Compound	Symmetry	System	Method	Remark	Result
NaAg2PS4	I-42m	(102) surface	ML-r²SCAN	-	surface energy 0.3 J/m2
Ga2SiS	I-42d	B_Si defect	an ML model of the study of a defect (r2SCAN, against HSE06's band edges)	further charges may be stable	defect's formation energy in mid-gap, under the growth that favours it 0.6 eV
Ca6Sb3As	P21/c	-	ML-r2SCAN+rVV10	without LO-TO splitting	highest zone-center phonon 251 cm-1
SrZr0.5Ti0.5O3/PbHf0.25Ti0.75O3 heterojunction, coherently strained to (001)-oriented SrZr0.25Sn0.75O3	-	-	an ML model of a dielectric-dependent hybrid+SOC	this method failed a lab check	electron barrier from the first layer into the second -0.9 eV